Calculated results with some random noise added

approximate HSE06 run on silicon, nearest-neighbour configuration of the Sb_Si substitutional defect and one As atom in place of a host Si atom finished: transition level above valence band (+1/0) = 0.64 eV
approximate HSE06 run on HfSiO4 (space group I41/amd), first-neighbour pair formed by P occupying one Si site and substitutional Al on the Si site (remark: Al_Si–P_Si(-4) has rearranged away from the named sites; some electrons of Al_Si–P_Si(-4) may be the host's own; some electrons of P_Si(-3) may be the host's own) finished: binding energy (positive if they attract) (Al_Si(-1) + P_Si(-3) → Al_Si–P_Si(-4)) = -0.37 eV
approximate HSE06 run on 4H-SiC, complex of interstitial C and an extra, interstitial O atom finished: binding energy (positive if they attract) (C_i(0) + O_i(-2) → C_i–O_i(-2)) = 2.22 eV
approximate HSE06 run on GeO2, F_O–V_O complex carrying total charge +1, α-quartz finished: migration enthalpy (in all three dimensions) = 3.78 eV
approximate HSE06 run on 2H-MoS2 (space group P63/mmc), O_S-V_Mo complex finished: binding energy (positive if they attract) (O_S(0) + v_Mo(-1) → O_S–v_Mo(-1)) = 0.87 eV
approximate HSE06 run on α-Al2O3, nearest-neighbour pair of F occupying one O site and O at an interstitial site (remark: the host may rearrange around F_O–O_i(+2)) finished: pair binding energy (F_O(+1) + O_i(+1) → F_O–O_i(+2)) = -0.26 eV
approximate HSE06 run on wurtzite GaN, B_Ga-Mn_Ga pair finished: transition level below conduction band (+1/0) = 2.41 eV
approximate HSE06 run on monoclinic ZrO2, nearest-neighbour pair of a single F atom replacing O and the F-on-O substitution (remark: at or just beyond a band edge in HSE06) finished: position of the 0/-1 level above the VBM = 5.22 eV
approximate r2SCAN run on SrTiO3 (space group I4/mcm), Ga migration by the interstitial mechanism, tetragonal, charge +3 finished: diffusion barrier (in all three dimensions) = 0.09 eV
approximate HSE06 run on bixbyite Sc2O3, Al at a site normally held by Sc immediately neighbouring a single Zr atom replacing Sc finished: energy released by the reaction Al_Sc(0) + Zr_Sc(-1) → Al_Sc–Zr_Sc(-1) = 0.27 eV
approximate HSE06 run on zinc-blende GaAs, Ga in place of one As atom next to a Sn_Ga substitution (remark: Ga_As–Sn_Ga(0) can rearrange into a lower defect) finished: binding energy (positive if they attract) (Ga_As(-1) + Sn_Ga(+1) → Ga_As–Sn_Ga(0)) = 0.49 eV
approximate HSE06 run on bixbyite Y2O3, vacancy of O next to a vacancy of Y finished: binding energy of the complex formed via v_O(+2) + v_Y(-3) → v_O–v_Y(-1) = 3.13 eV
approximate HSE06 run on HfO2 (space group Pca21), Ti on Hf's site next to a vacancy of O finished: charge-conserving binding energy for Ti_Hf(-2) + v_O(-2) → Ti_Hf–v_O(-4) = -0.36 eV
approximate r2SCAN run on α-quartz SiO2, interstitial Ar in the 0 charge state finished: long-range migration barrier (along [0 0 1]) = 0.2 eV
approximate HSE06 run on cubic BN, complex of an empty N lattice site and a single H interstitial at nearest-neighbour separation (remark: the atom fills the vacancy; v_N–H_i can rearrange into a lower defect; v_N can rearrange into a lower defect) finished: binding energy (positive if they attract) (v_N(+1) + H_i(+1) → v_N–H_i(+2)) = 3.13 eV
approximate r2SCAN run on ZnO (space group P63mc), 0 state of Pd_i, wurtzite finished: activation energy for migration (in all three dimensions) = 0.88 eV